Surrogate-model predictions

[estimated r2SCAN+rVV10] AlTi₄N₃ (0001)/Ta₂C (0001) interface: work of separation = 5.86 J m-2
[estimated r2SCAN+rVV10] Cmcm ZrSi2(010) on P63/mmc AlTi4N3(0001): work of separation = 5.4 J m-2